Machine-learning estimates, not calculations

With surrogate DFT-HSE06, we obtain for a pair made of a vanadium-on-Si substitution and Co in an interstitial position in 4H-SiC a binding energy (positive if they attract) (vanadium_Si(-1) + Co_i(+1) → vanadium_Si–Co_i(0)) of 1.29 eV.
With ML-predicted DFT-HSE06, we obtain for Cd on Hf's site next to a vacancy of Hf in monoclinic HfO2 in P21/c (remark: shallow levels aren't counted) a transition level above valence band (0/-1) of 1.26 eV.